Approximate values from a learned model for possibly hypothetical materials

ML-r2SCAN+rVV10 predicts that VSe2/single-layer TiS3 has a Wad (unrelaxed) of 0.31 J/m^2.
ML-r2SCAN+rVV10 predicts that CoSi2(111)/single-layer PdS2 has a Wad (unrelaxed) of 1.14 J/m^2.
ML-r2SCAN+rVV10 predicts that Rh(111)/single-layer WSi2N4 has a Wad (unrelaxed) of 0.54 J/m^2.
ML-r2SCAN+rVV10 predicts that Zn(10-10)/single-layer PtSe2 has a Wad (unrelaxed) of 0.50 J/m^2.
ML-r2SCAN+rVV10 gives monolayer SnO on ZrN(100) a Wad (unrelaxed) of 0.93 J/m^2.
ML-r2SCAN+rVV10 gives monolayer MoSSe (Se side down) on Hf(0001) a Wad (unrelaxed) of 2.12 J/m^2.
ML-r2SCAN+rVV10 gives monolayer PtSe2 on NiSi2(111) a Wad (unrelaxed) of 0.72 J/m^2.
ML-r2SCAN+rVV10 predicts that TaC(100)/single-layer PtSe2 has a Wad (unrelaxed) of 1.10 J/m^2.
ML-r2SCAN+rVV10 predicts that monolayer ZrS2 on PdBi2 has a Wad (unrelaxed) of 0.47 J/m^2.
ML-r2SCAN+rVV10 gives HfTe2/single-layer Sb2Te3 a Wad (unrelaxed) of 0.25 J/m^2.
ML-r2SCAN+rVV10 predicts that Nb(100)/single-layer ZrS2 has a Wad (unrelaxed) of 3.37 J/m^2.
ML-r2SCAN+rVV10 gives Zn(10-10)/single-layer SnS2 a Wad (unrelaxed) of 0.54 J/m^2.